Estimates for ideal, clean interfaces

cubic Co(111)/orthorhombic LaRh(010) interface
functional: estimated r2SCAN+rVV10
interfacial work of separation: 2.55 J/m2

rhombohedral MoB2(10-14)/hexagonal YGa2(10-11) interface
functional: estimated r2SCAN+rVV10
interfacial work of separation: 2.8 J/m2

hexagonal ZrTe(10-11)/tetragonal Nb5Si3(101) interface
functional: estimated r2SCAN+rVV10
interfacial work of separation: 3.42 J/m2

hexagonal WN(10-12)/tetragonal LaSF(001) interface
functional: estimated r2SCAN+rVV10
remark: this method failed a lab check: work of separation
interfacial work of separation: 2.02 J/m2

cubic KZnF3(110)/cubic CaO(100) interface
functional: estimated r2SCAN+rVV10
interfacial work of separation: 0.84 J/m2

hexagonal Ti2AlC(0001)/cubic YH2(111) interface
functional: estimated r2SCAN+rVV10
interfacial work of separation: 2.27 J/m2

Fm-3m Na2S(111) on F-43m CuBr(110)
functional: estimated r2SCAN+rVV10
interfacial work of separation: 0.26 J/m2

tetragonal TaO2(100)/hexagonal YCu5(0001) interface
functional: estimated r2SCAN+rVV10
interfacial work of separation: 1.99 J/m2

tetragonal Nb5Ge3(110)/tetragonal CdZnTe2(100) [zincblende (110)] interface
functional: estimated r2SCAN+rVV10
remark: this method failed a lab check: work of separation
interfacial work of separation: 1.88 J/m2

Pm-3n Nb3Au(110) on I4/mmm TiAl3(112)
functional: estimated r2SCAN+rVV10
interfacial work of separation: 3.65 J/m2

trigonal IrGe4(10-10)/hexagonal ZnS(10-10) interface
functional: estimated r2SCAN+rVV10
remark: this method failed a lab check: work of separation
interfacial work of separation: 0.92 J/m2

cubic CoAl(100)/cubic RuS2(100) interface
functional: estimated r2SCAN+rVV10
remark: this method failed a lab check: work of separation
interfacial work of separation: 3.4 J/m2

P6/mmm SrAg5(0001) on P4/mmm BaNb4O6(001)
functional: estimated r2SCAN+rVV10
interfacial work of separation: 1.27 J/m2

hexagonal V2AlC(0001)/orthorhombic PtF4(100) interface
functional: estimated r2SCAN+rVV10
remark: this method failed a lab check: work of separation
interfacial work of separation: 5.06 J/m2

trigonal Co2AlSi2(01-11)/tetragonal ZnIn2Se4(100) interface
functional: estimated r2SCAN+rVV10
remark: this method failed a lab check: work of separation
interfacial work of separation: 0.88 J/m2

cubic TiC(100)/cubic NbO(100) interface
functional: estimated r2SCAN+rVV10
interfacial work of separation: 4.9 J/m2